Machine-learning estimates, not calculations

[surrogate HSE06] wurtzite AlN, single Cr interstitial paired with substitutional P on the Al site at nearest-neighbour distance (remark: shallow levels aren't counted): ε(0/-1) referenced to the valence band edge = 4.43 eV
[surrogate HSE06] m-HfO2, nitrogen at an oxygen site next to a tin atom occupying a hafnium site (remark: shallow levels aren't counted): transition level above valence band (+2/-1) = 1.74 eV
[ML-predicted HSE06] wurtzite ZnO, As on O's site next to Li on Zn's site (remark: shallow levels aren't counted): transition level above valence band (+1/0) = 1.05 eV
[ML-HSE06] bixbyite In2O3, complex of lanthanum in place of one indium atom and molybdenum replacing an indium atom (remark: shallow levels aren't counted): transition level above valence band (+3/+2) = 1.64 eV
[estimated HSE06] monoclinic ZrO2 (space group P21/c), C on Zr's site next to Mg on Zr's site (remark: shallow levels aren't counted): transition level above valence band (-4/-6) = 5.2 eV
[ML-HSE06] diamond-cubic Ge (space group Fd-3m), nearest-neighbor pair of a missing Ge atom and Zn in place of one Ge atom (remark: shallow levels aren't counted): transition level above valence band (0/-1) = 0.06 eV
[ML-predicted HSE06] zinc-blende InP (space group F-43m), nearest-neighbor pair of a tin atom occupying an indium site and iron at an indium site (remark: shallow levels aren't counted): +1/0 level, VBM-referenced = 0.4 eV
[surrogate HSE06] alpha-quartz SiO2 (space group P3221), Te_O substitution next to a H_i interstitial (remark: shallow levels aren't counted): position of the +1/-1 level above the VBM = 5.12 eV
[ML-estimated HSE06] zinc-blende ZnS (space group F-43m), one Zr atom in place of a host Zn atom immediately neighbouring the Ti_Zn substitutional defect (remark: shallow levels aren't counted): ε(+1/0) referenced to the valence band edge = 2.35 eV
[surrogate HSE06] silicon, I at a site normally held by Si as a nearest neighbour of W substituting for Si (remark: shallow levels aren't counted): ε(+1/0) referenced to the valence band edge = 0.93 eV
[estimated HSE06] hexagonal GaN, extra, interstitial Be atom paired with a Cr_i interstitial (remark: shallow levels aren't counted): E(+1/0) − E_VBM = 3.12 eV
[ML-estimated HSE06] Cu2O (space group Pn-3m), nearest-neighbor pair of interstitial cobalt and a Te_O substitution (remark: shallow levels aren't counted): transition level above valence band (0/-1) = 1.9 eV